Estimates, from a fitted model

Columns: ML-estimated formation enthalpy [eV/atom]; ML-estimated volume per atom [Å³ per atom]; ML-estimated melting point [kelvin]
Sr2Cu2Se3S -1.2 23 1219
Zr0.29Al0.71N (zirconium aluminum nitride) -1.6 10.4 2487
ZrSeO4 -2.3 14.6 1388
Ge3As2 -0.05 21 769
GeC (germanium carbide) 0.12 11.9 2030
TlHF2 -1.7 15.9 451
intermetallic GaLa -0.66 28 1420
YbNi -0.34 18.9 1197
Pr2O2N2 -2.4 14.5 1790
Nb3.8Ge0.2 (niobium germanide) -0.08 17.9 2343
SmFeOF4 -3.3 13.1 1330
SrAs5 (strontium arsenide) -0.43 26 914
Ca3Pr2Fe2O9 (calcium praseodymium iron oxide) -3.0 13.1 1915
intermetallic LaBi2 -0.8 32 1379
intermetallic Cu10Hf7 -0.15 15.7 1379
Mn5.94Fe0.06N5.4 (manganese iron nitride) -0.42 9.4 1646
Tl2Fe3Se6O18 -1.1 14.8 894
CsNa2GaF6 (cesium sodium gallium fluoride) -3.1 15.3 1094
Tl15Se2I17 -0.56 39 611
Li2.55Na0.45SeH -1.0 13.6 1035
BaTa6Se8 -1.0 22 1970
intermetallic LaGaRh4 -0.58 17.1 1791
CaIn2Te4 (calcium indium telluride) -0.78 34 1080
Fe2P3H4IO11 -1.8 12.3 850